Calculated results with some random noise added

Q: What does approximate r2SCAN give for Fe migration by the interstitial mechanism in LaAlO3 (R-3c) (rhombohedral, charge +3, unpaired electrons: 3)?
A: The rate-limiting migration barrier (along [1 2 -1]) is 2.53 eV.

Task: estimate the approximate HSE06 result for La on the Zr sublattice as a nearest neighbour of Cl at a site normally held by O in monoclinic ZrO2.
Answer: position of the +2/0 level above the VBM 0.76 eV

Q: What does approximate HSE06 give for Si_int in the +2 charge state in InGaAs2 (P-4m2) (ordered zinc-blende)?
A: The migration enthalpy (within the (0 0 1) plane) is 1.19 eV.

Q: What does approximate HSE06 give for a single Mg atom replacing Si with an extra F atom between lattice sites as its nearest neighbour in 4H-SiC (P63mc)?
A: The pair binding energy at total charge 0 is 2.74 eV.

Task: estimate the approximate r2SCAN result for Pt substituting Ir and migrating via a Ir vacancy in Ir (Fm-3m) (fcc).
Answer: migration enthalpy (in all three dimensions) 3.35 eV

Q: What does approximate HSE06 give for the Si_N substitutional defect and a vacancy left by a missing N atom side by side in β-Si3N4?
A: The binding energy (positive if they attract) (Si_N(+1) + v_N(+1) → Si_N–v_N(+2)) is -0.24 eV.

Q: What does approximate HSE06 give for a N_i interstitial beside an extra, interstitial N atom in monoclinic HfO2 (remark: N_i can rearrange into a lower defect)?
A: The association energy for N_i(+1) + N_i(+1) → N_i–N_i(+2) is 1.54 eV.

Q: What does approximate HSE06 give for the V_Cd-H_i complex in zinc-blende CdTe?
A: The equilibrium binding energy at the conduction band's bottom is 0.78 eV.

Q: What does approximate HSE06 give for a nearest-neighbor pair of Mn on the Ga site and Mg substituting for Ga in wurtzite GaN?
A: The complex binding energy with E_F at mid-gap is 0.22 eV.

Q: What does approximate HSE06 give for O on the N site beside substitutional Hf on the Al sublattice in wurtzite AlN (P63mc)?
A: The transition level above valence band (+1/0) is 4.52 eV.

Q: What does approximate r2SCAN give for Na in interstitial configuration in charge state +1 in HfSiO4 (I41/amd) (zircon-type)?
A: The migration barrier (along [0 0 1]) is 0.43 eV.

Task: estimate the approximate HSE06 result for the Mg_In substitutional defect next to N substituting for P in zinc-blende InP.
Answer: binding energy (positive if they attract) (Mg_In(-1) + N_P(0) → Mg_In–N_P(-1)) 0.66 eV

Task: estimate the approximate HSE06 result for a N_O substitution in rutile SnO2 (remark: N_O(+5) can rearrange into a lower defect; N_O(+5) may not be converged; N_O(+4) may not be converged; the host may rearrange around N_O(+4); the host may rearrange around N_O(+5)).
Answer: ε(+5/+4) above the valence band maximum 0.49 eV

Q: What does approximate HSE06 give for the C_Al substitutional defect immediately neighbouring the C_Al substitutional defect in α-Al2O3 (remark: C_Al–C_Al(-4) may not be converged; C_Al–C_Al(-6) may not be converged)?
A: The location of ε(-4/-6) above the valence band edge is 7.36 eV.

Task: estimate the approximate HSE06 result for Ga on In's site next to Sn on In's site in bixbyite In2O3 (Ia-3).
Answer: binding energy for all-neutral constituents 0.19 eV

Q: What does approximate HSE06 give for the N_B-H_i pair in bulk hexagonal BN (remark: some electrons of N_B–H_i(-3) may be the host's own; N_B–H_i(-3) may not be converged)?
A: The energy of the -2/-3 transition above the valence band top is 5.76 eV.

Q: What does approximate HSE06 give for N on the O site next to a H atom at an interstitial site in MgO (Fm-3m) (remark: N_O–H_i(+4) may not be converged; N_O(+4) may not be converged)?
A: The binding energy (Fermi level at the valence band's top) is -1.02 eV.

Task: estimate the approximate HSE06 result for Li on Zn's site next to N on O's site in crystalline InGaZnO4, with Ga and Zn ordered in rows (remark: N_O(+4) may not be converged).
Answer: binding energy (positive if they attract) (Li_Zn(-1) + N_O(+4) → Li_Zn–N_O(+3)) 0.75 eV

Q: What does approximate r2SCAN give for Co migration by the interstitial mechanism in Si (Fd-3m) (diamond-cubic, charge +1, unpaired electrons: 2)?
A: The migration energy (in all three dimensions) is 1.11 eV.

Task: estimate the approximate HSE06 result for Y on the Ge site beside N in place of one O atom in α-quartz GeO2 (P3121) (remark: N_O–Y_Ge can rearrange into a lower defect; Y_Ge can rearrange into a lower defect).
Answer: pair binding energy for a Fermi level at the conduction band's bottom -0.82 eV

Q: What does approximate r2SCAN give for Cl(O) diffusing via V(O) with charge +3 in Sc2O3 (Ia-3) (bixbyite)?
A: The migration barrier (in all three dimensions) is 1.88 eV.

Task: estimate the approximate HSE06 result for the C_N-P_Si complex in sinoite (Si2N2O).
Answer: reaction energy gain for C_N(-1) + P_Si(+1) → C_N–P_Si(0) 1.87 eV

Q: What does approximate r2SCAN give for Al atom at an interstitial site, q = +1 in ZnTe (F-43m) (zinc-blende)?
A: The rate-limiting migration barrier (in all three dimensions) is 0.73 eV.

Q: What does approximate HSE06 give for the 1NN complex of one P atom in place of a host C atom with a single P atom replacing C in diamond (remark: P_C–P_C(-2) has rearranged away from the named sites; the host may rearrange around P_C–P_C(-2))?
A: The binding energy associated with P_C(0) + P_C(0) + 2 e⁻ → P_C–P_C(-2) is 3.72 eV.

Q: What does approximate HSE06 give for the Cl_Se-In_Zn pair in zinc-blende ZnSe?
A: The energy released by the reaction Cl_Se(+1) + In_Zn(+1) + 2 e⁻ → Cl_Se–In_Zn(0) is 0.87 eV.

Q: What does approximate HSE06 give for a C_O substitution next to Ga on the Si site in α-quartz SiO2 (remark: C_O–Ga_Si can rearrange into a lower defect)?
A: The binding energy for C_O(-1) + Ga_Si(-1) → C_O–Ga_Si(-2) is -0.33 eV.

Q: What does approximate HSE06 give for Mg on Hf's site next to Y on Hf's site in Hf0.5Zr0.5O2 in hafnia's polar orthorhombic form, with Hf and Zr in alternate (001) planes (remark: Mg_Hf–Y_Hf can rearrange into a lower defect; the host may rearrange around Mg_Hf(0))?
A: The binding energy (positive if they attract) (Mg_Hf(0) + Y_Hf(-1) → Mg_Hf–Y_Hf(-1)) is 1.02 eV.

Task: estimate the approximate HSE06 result for Pt on interstitial sites, q = +2 in wurtzite BeO.
Answer: diffusion barrier (in all three dimensions) 1.54 eV

Q: What does approximate HSE06 give for Cl on O's site next to a vacancy of O in cuprite (Cu2O)?
A: The pair binding energy (Cl_O(0) + v_O(0) → Cl_O–v_O(0)) is 0.54 eV.

Q: What does approximate HSE06 give for a complex of a single O vacancy and Li substituting for Zn at nearest-neighbour separation in wurtzite ZnO (P63mc) (remark: a level of Li_Zn(0) may be missing; Li_Zn probably holds its hole too weakly here)?
A: The neutral complex dissociation energy is 2.13 eV.

Task: estimate the approximate HSE06 result for the nearest-neighbour configuration of substitutional C on the O site and a single O vacancy in beta-Ga2O3 (remark: C_O–v_O(+6) may not be converged; the host may rearrange around C_O–v_O(+4); the host may rearrange around C_O–v_O(+6)).
Answer: E(+6/+4) − E_VBM 1.83 eV

Q: What does approximate HSE06 give for the Hf-on-Y substitution paired with the V_O defect at nearest-neighbour distance in bixbyite Y2O3?
A: The pair binding energy (Hf_Y(0) + v_O(0) → Hf_Y–v_O(0)) is 0.16 eV.